TiP/diamond(110) stack by ML-r2SCAN with HSE06 band edges (remark: this method failed a lab check) => n-type Schottky barrier height 4.32 eV
PdH/O-terminated diamond(111) stack by ML-r2SCAN with HSE06 band edges (remark: this method failed a lab check) => n-type Schottky barrier height 3.97 eV
V5Si3 on BeTe(001) by ML-r2SCAN with HSE06 band edges (remark: this method failed a lab check) => n-type Schottky barrier height 1.98 eV
TaRh₃/diamond(110) stack by ML-r2SCAN with HSE06 band edges (remark: this method failed a lab check) => n-type Schottky barrier height 4.28 eV